Surrogate-model predictions

surrogate HSE06 hybrid DFT gives a substitutional Be impurity at the W site neighboring a substitutional C impurity at the S site in tungstenite (tungsten(IV) sulfide) (P6_3/mmc) (remark: shallow levels aren't counted) an E(2-/1-) - E_VBM of 0.86 eV.
surrogate HSE06 hybrid DFT gives a vacancy of O next to a vacancy of Zr in monoclinic ZrO2 (P21/c) an E_bind (Fermi energy at mid-gap, energy cost of separating the pair) of 3.08 eV.
ML-HSE06 hybrid DFT gives a substitutional O impurity at the N site neighboring a Na interstitial defect in wurtzite gallium mononitride (P6_3mc) (remark: shallow levels aren't counted) an E(0/2+) - E_VBM of 3.04 eV.
surrogate HSE06 hybrid DFT predicts that a Cu interstitial defect neighboring a Fe interstitial defect in wurtzite beryllium monoxide (P6_3mc) (remark: shallow levels aren't counted) has an E(3+/4+) - E_VBM of 1.88 eV.
surrogate HSE06 hybrid DFT gives a substitutional Fe impurity at the In site neighboring a substitutional Fe impurity at the In site in CuAu-I ordered InGaAs2 (chemically ordered alloy) an E_bind ((Fe_{In}–Fe_{In})⁰ formed from Fe_{In}⁰ + Fe_{In}⁰, energy cost of separating the pair) of 0.15 eV.
ML-estimated r2SCAN meta-GGA gives Au_{i} migration in aluminium arsenide (F-43m) (zinc-blende, q=+1) a migration barrier of 0.43 eV.
ML-estimated r2SCAN meta-GGA gives Mn_{i} migration in germanium(IV) oxide (P3_121) (α-quartz, q=0) a migration barrier of 0.43 eV.
ML-estimated HSE06 hybrid DFT gives a substitutional Li impurity at the Zr site neighboring a substitutional Ti impurity at the Hf site in hafnium zirconate (Pc) (chemically ordered alloy) (remark: shallow levels aren't counted) an E(3-/1-) - E_VBM of 1.65 eV.
ML-predicted HSE06 hybrid DFT predicts that a vacancy of N next to interstitial Cr in h-BN (P63/mmc) has an E_bind (neutral defects, energy cost of separating the pair) of 4.11 eV.
estimated HSE06 hybrid DFT gives a substitutional Cl impurity at the O site neighboring a substitutional P impurity at the Ga site in monoclinic gallium sesquioxide an E_bind ((Cl_{O}–P_{Ga})¹⁺ formed from Cl_{O}¹⁺ + P_{Ga}⁰, energy cost of separating the pair) of 0.38 eV.
surrogate HSE06 hybrid DFT predicts that Bi at a substitutional site neighboring N at a substitutional site in diamond-cubic germanium has an E_bind (Fermi energy at mid-gap, energy cost of separating the pair) of 1.31 eV.
estimated HSE06 hybrid DFT predicts that a substitutional Br impurity at the O site neighboring a substitutional Sc impurity at the Hf site in o-hafnium(IV) oxide (Pca2_1) has an E_bind ((Br_{O}–Sc_{Hf})²⁺ formed from Br_{O}³⁺ + Sc_{Hf}¹⁻, energy cost of separating the pair) of 1.2 eV.
ML-predicted HSE06 hybrid DFT gives a substitutional Pd impurity at the C site neighboring a substitutional Ti impurity at the C site in 4H-carborundum (P6_3mc) an E_bind (Fermi energy at the valence band edge, energy cost of separating the pair) of -0.07 eV.
surrogate HSE06 hybrid DFT gives a substitutional La impurity at the Ga site neighboring a substitutional Zn impurity at the Ga site in ZB gallium monoarsenide an E_bind ((La_{Ga}–Zn_{Ga})⁰ formed from La_{Ga}⁰ + Zn_{Ga}¹⁻ + h⁺, energy cost of separating the pair) of 0.16 eV.
ML-estimated HSE06 hybrid DFT predicts that a substitutional In impurity at the Si site neighboring a substitutional P impurity at the O site in disilicon dinitride oxide (Cmc2_1) (remark: shallow levels aren't counted) has an E(3+/4+) - E_VBM of 0.27 eV.
ML-estimated r2SCAN meta-GGA gives Ge_{i} migration in magnesium monoxide (Fm-3m) (rock-salt, q=+4) a migration barrier of 2.39 eV.
ML-predicted HSE06 hybrid DFT gives C on Y's site next to Si on Y's site in cubic Y2O3 (Ia-3) (remark: shallow levels aren't counted) an E(2-/0) - E_VBM of 4.47 eV.
ML-r2SCAN meta-GGA predicts that In migration by the interstitial mechanism in Cu2O (Pn-3m) (cuprite, charge +1) has a migration barrier of 0.6 eV.
estimated HSE06 hybrid DFT gives Mg on Si's site next to interstitial O in alpha-quartz SiO2 (P3221) an E_bind ((Mg_{Si}–O_{i})⁰ formed from Mg_{Si}⁰ + O_{i}⁰, energy cost of separating the pair) of 2.5 eV.
ML-predicted HSE06 hybrid DFT predicts that a substitutional Ca impurity at the In site neighboring a substitutional Mn impurity at the In site in c-diindium trioxide has an E_bind ((Ca_{In}–Mn_{In})⁰ formed from Ca_{In}¹⁻ + Mn_{In}¹⁺, energy cost of separating the pair) of 0.62 eV.
surrogate HSE06 hybrid DFT gives a Cl interstitial defect neighboring a Cl interstitial defect in zinc-blende gallium monophosphide (remark: shallow levels aren't counted) an E(2-/0) - E_VBM of 1.73 eV.
ML-predicted HSE06 hybrid DFT gives Pt at a substitutional site neighboring a Ni interstitial defect in diamond cubic elemental silicon (Fd-3m) an E_bind (Fermi energy at the conduction band edge, energy cost of separating the pair) of 0.55 eV.
surrogate HSE06 hybrid DFT gives a substitutional Ba impurity at the Ga site neighboring a C interstitial defect in zinc-blende gallium(III) antimonide (F-43m) an E_bind ((Ba_{Ga}–C_{i})¹⁻ formed from Ba_{Ga}¹⁻ + C_{i}⁰, energy cost of separating the pair) of 0.43 eV.
surrogate HSE06 hybrid DFT predicts that a substitutional As impurity at the Hf site neighboring a substitutional Te impurity at the O site in hafnon (hafnium(IV) silicate) has an E_bind (Fermi energy at the conduction band edge, energy cost of separating the pair) of 0.42 eV.